According to ML-r2SCAN meta-GGA, Sr14Y7AlPd21W4 (P-3m1) has a sunlight absorbed by an opaque piece of 44.1 %.

At the ML-r2SCAN meta-GGA level, Ni$_{2}$GeS$_{4}$ (Pnma, no. 62) (at 300 K) shows a lattice thermal conductivity (c) of 7.5 W/(m K).

At the ML-r2SCAN meta-GGA level, CoNi$_{2}$Cu$_{2}$ (P$\bar{3}$m1, no. 164) shows a highest plasma frequency of 7.17 eV.

According to ML-r2SCAN meta-GGA, Pd7CuSb2 (I4/mmm) has an elastic constant (C12) of 120 GPa.

At the ML-r2SCAN meta-GGA level, Sc$_{2}$Ru$_{5}$GaC$_{2}$ (P4/mbm, no. 127) shows an absorption of a small sphere in water (400 to 700 nm) of 9.7 μm²/μm³.

At the ML-r2SCAN meta-GGA level, Mg$_{3}$Pd$_{2}$Al$_{7}$ (R$\bar{3}$m, no. 166) shows a lowest plasmon of 14.9 eV.

According to ML-r2SCAN meta-GGA, V$_{4}$N$_{3}$ (I$\bar{4}$3d, no. 220) has a Young's modulus of 420 GPa.

At the ML-r2SCAN+rVV10 level, glassy aluminum titanium silicon lanthanum oxide (Al$_{0.46}$Ti$_{0.25}$Si$_{0.24}$La$_{0.05}$O$_{1.745}$) (remark: a learned potential made the glass) shows a mean coordination of the cations of 4.72.